Estimated by a model fitted to DFT

{"formula": "P-6m2 WC(10-10) on Pm-3m BaMoO3(111)", "xc": "ML-predicted r²SCAN+rVV10", "work of separation W_sep [J m⁻²]": 3.8}
{"formula": "I41md TaP(103) on F-43m InSb(110)", "xc": "ML-predicted r²SCAN+rVV10", "remark": "this method failed a lab check: work of separation", "work of separation W_sep [J m⁻²]": 0.9}
{"formula": "Fd-3m NdPt2(110) on R-3m RbSmO2(10-14)", "xc": "ML-predicted r²SCAN+rVV10", "remark": "this method failed a lab check: work of separation", "work of separation W_sep [J m⁻²]": 1.2}
{"formula": "P2_1/m Ir4Si5 (10-1)/P2_1/m V2O5 (001)", "xc": "ML-predicted r²SCAN+rVV10", "remark": "this method failed a lab check: work of separation", "work of separation W_sep [J m⁻²]": 1.9}
{"formula": "Fm-3m NaCl (100)/Cmce Bi2TeO6 (010)", "xc": "ML-predicted r²SCAN+rVV10", "work of separation W_sep [J m⁻²]": 0.7}
{"formula": "Pm-3m CsPbCl3 (100)/Fm-3m KCl (100)", "xc": "ML-predicted r²SCAN+rVV10", "work of separation W_sep [J m⁻²]": 0.3}
{"formula": "I4/mmm In (101)/I4/mcm V5Si3 (110)", "xc": "ML-predicted r²SCAN+rVV10", "work of separation W_sep [J m⁻²]": 2.5}
{"formula": "P-6m2 MoP (10-11)/Cmcm ZrSi2 (001)", "xc": "ML-predicted r²SCAN+rVV10", "work of separation W_sep [J m⁻²]": 3.2}
{"formula": "Cmcm V2B3 (111)/R-3m Bi3Se4 (0001)", "xc": "ML-predicted r²SCAN+rVV10", "work of separation W_sep [J m⁻²]": 1.5}
{"formula": "P6_3/mmc InGaO3 (10-12)/Pnnm RuSb2 (101)", "xc": "ML-predicted r²SCAN+rVV10", "work of separation W_sep [J m⁻²]": 1.4}
{"formula": "Pm-3m ScPt3 (100)/P4_2/mnm IrO2 (110)", "xc": "ML-predicted r²SCAN+rVV10", "work of separation W_sep [J m⁻²]": 3.6}
{"formula": "Fm-3m LaSe (100)/Pmn2_1 Cu2ZnSiS4 (010)", "xc": "ML-predicted r²SCAN+rVV10", "remark": "this method failed a lab check: work of separation", "work of separation W_sep [J m⁻²]": 0.7}
{"formula": "P6_222 TaGe2 (0001)/Pm-3m ZrIr3 (111)", "xc": "ML-predicted r²SCAN+rVV10", "work of separation W_sep [J m⁻²]": 4.6}
{"formula": "P-6m2 LiPd(0001) on P63/mmc Zr(0001)", "xc": "ML-predicted r²SCAN+rVV10", "work of separation W_sep [J m⁻²]": 4.2}
{"formula": "Pmn2_1 Cu3PSe4 (010)/C2/c BiVO4 (110)", "xc": "ML-predicted r²SCAN+rVV10", "work of separation W_sep [J m⁻²]": 0.3}
{"formula": "P4/mmm BaNb4O6(001) on Im-3m Nb(110)", "xc": "ML-predicted r²SCAN+rVV10", "work of separation W_sep [J m⁻²]": 2.3}
{"formula": "R3m BaTiO3 (11-20)/I-42d CuGaSe2 (101)", "xc": "ML-predicted r²SCAN+rVV10", "work of separation W_sep [J m⁻²]": 0.7}
{"formula": "I41/amd Zr9S2(001) on Pnnm OsSb2(101)", "xc": "ML-predicted r²SCAN+rVV10", "remark": "this method failed a lab check: work of separation", "work of separation W_sep [J m⁻²]": 3.5}
{"formula": "P-6m2 WC(10-10) on I4/m Hf5Te4(110)", "xc": "ML-predicted r²SCAN+rVV10", "work of separation W_sep [J m⁻²]": 2.2}
{"formula": "P63/mmc Ti2GaN(0001) on Fm-3m K2Te(111)", "xc": "ML-predicted r²SCAN+rVV10", "remark": "this method failed a lab check: work of separation", "work of separation W_sep [J m⁻²]": 1}
{"formula": "Pm-3m FeCo (110)/Immm V3B4 (110)", "xc": "ML-predicted r²SCAN+rVV10", "work of separation W_sep [J m⁻²]": 4.5}
{"formula": "P6_3mc ZnO (11-20)/P6_3/mmc MoSe2 (0001)", "xc": "ML-predicted r²SCAN+rVV10", "work of separation W_sep [J m⁻²]": 0.4}
{"formula": "Pmmn CuTe (001)/Pm-3m KMgF3 (100)", "xc": "ML-predicted r²SCAN+rVV10", "remark": "this method failed a lab check: work of separation", "work of separation W_sep [J m⁻²]": 0.2}
{"formula": "Fm-3m TbAs (100)/C2/m CuAl (10-1)", "xc": "ML-predicted r²SCAN+rVV10", "work of separation W_sep [J m⁻²]": 1.5}
{"formula": "P4/mmm NbRu (101)/Fm-3m CdO (100)", "xc": "ML-predicted r²SCAN+rVV10", "remark": "this method failed a lab check: work of separation", "work of separation W_sep [J m⁻²]": 2.8}
{"formula": "Pca2_1 HfO2 (210)/R-3 ZnSnF6 (01-12)", "xc": "ML-predicted r²SCAN+rVV10", "work of separation W_sep [J m⁻²]": 1.2}
{"formula": "Fm-3m CaS(100) on Pm-3m BaZrO3(110)", "xc": "ML-predicted r²SCAN+rVV10", "work of separation W_sep [J m⁻²]": 0.8}
{"formula": "Im-3m Nb (111)/P2_1/m Zn3Mo2O9 (001)", "xc": "ML-predicted r²SCAN+rVV10", "remark": "this method failed a lab check: work of separation", "work of separation W_sep [J m⁻²]": 2.7}
{"formula": "I4/mcm Mo5Si3 (100)/P-3m1 Nd2O2S (0001)", "xc": "ML-predicted r²SCAN+rVV10", "remark": "this method failed a lab check: work of separation", "work of separation W_sep [J m⁻²]": 1.5}
{"formula": "Pm-3m YbHg (110)/Cmcm BaPd (010)", "xc": "ML-predicted r²SCAN+rVV10", "work of separation W_sep [J m⁻²]": 1.2}
{"formula": "Fm-3m Co2MnSn (111)/Pnma ThS2 (001)", "xc": "ML-predicted r²SCAN+rVV10", "remark": "this method failed a lab check: work of separation", "work of separation W_sep [J m⁻²]": 2.5}
{"formula": "Pm-3m ScAl3 (100)/R-3m KNdTe2 (10-11)", "xc": "ML-predicted r²SCAN+rVV10", "remark": "this method failed a lab check: work of separation", "work of separation W_sep [J m⁻²]": 0.6}